Estimated by a model fitted to DFT

α-Al2O3 in R-3c, Ca on Al's site next to P on Al's site / surrogate hybrid DFT (HSE06) / complex binding energy (neutral pair from neutral constituents, positive if bound) 4.28 eV
baddeleyite-type hafnia, nickel-silicon pair (Ni_i–Si_O) / ML-predicted hybrid DFT (HSE06) / complex binding energy (n-type limit, E_F = E_c, positive if bound) 0.6 eV
elemental silver (Ag), V_Ag-mediated Re_Ag diffusion / surrogate DFT (r2SCAN) / migration barrier 1.25 eV
β-silicon nitride in P6_3/m, No. 176, hydrogen-beryllium pair (H_i–Be_Si) / estimated hybrid DFT (HSE06) / complex binding energy (Be_Si⁻¹ + H_i⁺¹ -> (Be_Si–H_i)⁰, positive if bound) 1.49 eV
TiO2 in I41/amd, Y migration by the vacancy mechanism, anatase, on Ti's site, paired with a vacancy of Ti, charge -5 / ML-DFT (r2SCAN) / migration barrier 2.26 eV
hexagonal boron nitride, sodium-indium pair (Na_i–In_B) / ML-predicted hybrid DFT (HSE06) / complex binding energy (n-type limit, E_F = E_c, positive if bound) 2.42 eV
magnesia (MgO), hydrogen-manganese pair (H_i–Mn_Mg) / ML-predicted hybrid DFT (HSE06) (remark: shallow levels aren't counted) / acceptor ionization energy (0/-1) 4.94 eV
gallium(III) arsenide (GaAs), iron-cadmium pair (Fe_i–Cd_Ga) / surrogate hybrid DFT (HSE06) (remark: shallow levels aren't counted) / charge-state transition level (0/-1) under the CBM 0.26 eV
cubic diamond (carbon), nitrogen-beryllium pair (N_i–Be_C) / ML-predicted hybrid DFT (HSE06) (remark: shallow levels aren't counted) / acceptor ionization energy (0/-1) 2.28 eV
zinc-blende Si0.5Ge0.5 in F-43m, No. 216, phosphorus-fluorine pair (P_Si–F_Ge), chemically ordered alloy / ML-hybrid DFT (HSE06) / complex binding energy (F_Ge⁻¹ + P_Si⁺¹ + e⁻ -> (F_Ge–P_Si)⁻¹, positive if bound) 1.5 eV
gallium antimonide (GaSb), hydrogen-germanium pair (H_i–Ge_Ga) / ML-estimated hybrid DFT (HSE06) (remark: shallow levels aren't counted) / charge-state transition level (+2/0) referenced to the VBM 0.08 eV
2H-tungsten diselenide, iron-hafnium pair (Fe_i–Hf_W) / ML-estimated hybrid DFT (HSE06) / complex binding energy (Hf_W⁻² + Fe_i⁺¹ -> (Hf_W–Fe_i)⁻¹, positive if bound) 0.97 eV
tetragonal SrTiO3 in I4/mcm, Sr on Ti's site next to Y on Sr's site / surrogate hybrid DFT (HSE06) (remark: shallow levels aren't counted) / charge-state transition level (+2/+1) referenced to the VBM 0.54 eV
beta-gallium(III) oxide in C2/m, No. 12, iron-lithium pair (Fe_i–Li_Ga) / surrogate hybrid DFT (HSE06) / complex binding energy (Li_Ga⁻² + Fe_i⁺² -> (Li_Ga–Fe_i)⁰, positive if bound) 2.73 eV
silicon (Si), sodium-zinc pair (Na_i–Zn_Si) / ML-predicted hybrid DFT (HSE06) (remark: shallow levels aren't counted) / acceptor ionization energy (0/-1) 0.26 eV
α-quartz silicon dioxide, hydrogen-arsenic pair (H_i–As_O) / surrogate hybrid DFT (HSE06) / complex binding energy (n-type limit, E_F = E_c, positive if bound) -0.47 eV
germanium (Ge), tellurium-sulfur pair (Te_Ge–S_Ge) / ML-predicted hybrid DFT (HSE06) / complex binding energy (S_Ge⁰ + Te_Ge⁺² -> (S_Ge–Te_Ge)⁺², positive if bound) 1.47 eV
bixbyite indium(III) oxide, molybdenum-molybdenum pair (Mo_In–Mo_In) / surrogate hybrid DFT (HSE06) (remark: shallow levels aren't counted) / charge-state transition level (+4/+3) referenced to the VBM 1.59 eV
cubic Y2O3 in Ia-3, As on O's site next to a vacancy of O / ML-estimated hybrid DFT (HSE06) / complex binding energy (As_O⁺³ + V_O⁺² -> (As_O–V_O)⁺⁵, positive if bound) -0.71 eV
monoclinic ordered Hf0.5Zr0.5O2 in Pc, No. 7, tungsten-tantalum pair (W_Hf–Ta_Zr), chemically ordered alloy / ML-estimated hybrid DFT (HSE06) / complex binding energy (Ta_Zr⁰ + W_Hf⁻³ -> (Ta_Zr–W_Hf)⁻³, positive if bound) 0.56 eV
hexagonal lanthana, nickel-vacancy pair (Ni_i–V_O) / ML-predicted hybrid DFT (HSE06) / complex binding energy (V_O⁺² + Ni_i⁰ -> (V_O–Ni_i)⁺², positive if bound) 0.64 eV
m-zirconium dioxide, tungsten-niobium pair (W_Zr–Nb_Zr) / surrogate hybrid DFT (HSE06) / complex binding energy (Nb_Zr⁻¹ + W_Zr⁰ -> (Nb_Zr–W_Zr)⁻¹, positive if bound) 0.1 eV
HfSiO4 in I41/amd, Sn on Si's site next to Sr on Si's site / ML-estimated hybrid DFT (HSE06) (remark: shallow levels aren't counted) / charge-state transition level (-1/-2) referenced to the VBM 2.33 eV
zinc-blende boron arsenide, selenium-chlorine pair (Se_As–Cl_As) / surrogate hybrid DFT (HSE06) (remark: shallow levels aren't counted) / charge-state transition level (+3/+2) referenced to the VBM 0.11 eV
InGaZnO4 in P2/m, Ge on Ga's site next to a vacancy of Zn, an ordered alloy / ML-predicted hybrid DFT (HSE06) / complex binding energy (p-type limit, E_F = E_v, positive if bound) -0.2 eV
zinc(II) oxide (ZnO), zinc-rhenium pair (Zn_i–Re_Zn) / ML-estimated hybrid DFT (HSE06) (remark: shallow levels aren't counted) / charge-state transition level (+2/+1) referenced to the VBM 2.17 eV
gallium(III) nitride (GaN), tantalum-phosphorus pair (Ta_Ga–P_N) / surrogate hybrid DFT (HSE06) / complex binding energy (P_N⁰ + Ta_Ga⁰ -> (P_N–Ta_Ga)⁰, positive if bound) 0.33 eV
CuAu-I ordered In0.5Ga0.5As in P-4m2, No. 115, calcium-carbon pair (Ca_Ga–C_As), chemically ordered alloy / estimated hybrid DFT (HSE06) / complex binding energy (neutral pair from neutral constituents, positive if bound) 0.21 eV
rhombohedral lithium tantalate in R3c, No. 161, tungsten diffusing interstitially, doubly positive / estimated hybrid DFT (HSE06) / migration barrier 2.23 eV
Nb in Im-3m, In migration by the vacancy mechanism, bcc, on Nb's site, paired with a vacancy of Nb / ML-estimated DFT (r2SCAN) / migration barrier 1.04 eV
aluminum nitride (AlN), zinc-carbon pair (Zn_Al–C_N) / estimated hybrid DFT (HSE06) (remark: shallow levels aren't counted) / charge-state transition level (+4/+3) referenced to the VBM 0.85 eV
α-quartz germania in P3_121, No. 152, nickel-potassium pair (Ni_Ge–K_Ge) / estimated hybrid DFT (HSE06) / complex binding energy (Fermi level at the host's own trapped hole's level, positive if bound) 1.27 eV